Surrogate-model predictions

Calculations on interstitial Cr next to interstitial Cu in monoclinic HfO2 with ML-estimated HSE06 (remark: shallow levels aren't counted) yield a (0/-1) level measured from the valence band maximum of 4.9 eV.
With ML-HSE06, we obtain for a N vacancy beside a Si_N substitution in wurtzite GaN (remark: shallow levels aren't counted) a location of ε(+2/+1) above the valence band edge of 0.92 eV.
Calculations on B on the Si sublattice next to the Bi-on-Si substitution in 4H-SiC with surrogate HSE06 (remark: shallow levels aren't counted) yield a 0/-2 thermodynamic level (from VBM) of 2.8 eV.
With ML-HSE06, we obtain for the first-neighbour pair formed by one Ge atom in place of a host Al atom and the Be-on-Al substitution in sapphire (Al2O3) (remark: shallow levels aren't counted) a location of ε(+1/0) above the valence band edge of 0.7 eV.
With surrogate HSE06, we obtain for substitutional Zr on the Hf site and substitutional La on the Hf site on neighbouring sites in HfZrO4 in Pc (an ordered alloy) (remark: shallow levels aren't counted) a -1/-2 level relative to the VBM of 5.39 eV.
With ML-estimated HSE06, we obtain for a complex of the K interstitial and substitutional Br on the N site at nearest-neighbour separation in wurtzite AlN in P63mc (remark: shallow levels aren't counted) a ε(+3/+1) above the valence band maximum of 3.63 eV.
Calculations on substitutional P on the O site and a single N atom replacing O on neighbouring sites in α-quartz SiO2 with surrogate HSE06 (remark: shallow levels aren't counted) yield a thermodynamic +3/+2 level above the valence band of 0.44 eV.
With estimated HSE06, we obtain for the Ga_O-Mn_La pair in hexagonal La2O3 (remark: shallow levels aren't counted) a ε(0/-1) above the valence band maximum of 3.21 eV.